However they are worded, all statements below give machine-learned estimates of the named method's results, not calculations or measurements. Some random noise has been added.

The surrogate r2SCAN result for the energy of segregation (dopant at the optimal interface site minus dopant in the semiconductor) of interstitial Co at the interface of K on SiGe(110) (remark: an idealized interface) is about -1.0 eV.
Estimated defect binding energy (pair and separate parts all uncharged, positive means bound) for interstitial Mo immediately neighbouring Ti occupying one Si site in Si (surrogate HSE06): 1.5 eV.
Question: For the Cu_i defect at the BaGe/Si(001) interface (remark: an idealized interface), what is the interface segregation energy (referenced to the dopant inside the semiconductor, negative if the best interface site attracts it) in surrogate r2SCAN? Answer: about -1.2 eV.
The complex binding energy (sum of the two neutral formation energies minus that of the neutral pair) for a single Y atom replacing Mo and Al substituting for Mo side by side in monolayer MoS2, according to surrogate HSE06, is about 0.8 eV.
The relaxed work of separation (cost per unit area of detaching the film, with the impurity on the more favourable face) that surrogate r2SCAN assigns to B-ended aluminium diboride-type NbB2(0001) coated with Be(0001), with 0.08 ML of P at the boundary (remark: not checked against measurements) is 0.77 J/m².
For the N-on-O substitution adjacent to an extra vanadium atom between lattice sites in MgO (Fm-3m) (remark: all defects neutral), the defect-pair binding energy expected from surrogate HSE06 is about 4.7 eV.
For the minimum segregation energy (interface minus semiconductor interior, at the most favourable site) of CoSi2 on Ge(001) with the H interstitial at the interface (remark: an idealized interface), surrogate r2SCAN yields -1.5 eV.
Entry for V (bcc) on Si(110) with one Ge atom in place of a host Si atom at the interface (remark: an idealized interface): surrogate r2SCAN interfacial dopant segregation energy = about 0.0 eV.
